Estimated by a model fitted to DFT

Calculations on P42/mnm TaO2(100) on P63/mmc C(0001) with surrogate r2SCAN+rVV10 yield a work of interfacial separation of 0.43 J/m².